yeah the cerium rhenium oxide CeReO4 has an ML-estimated refractive index of 2.62
We take the ML-estimated optical refractive index of BaGdSF3 to be 1.85.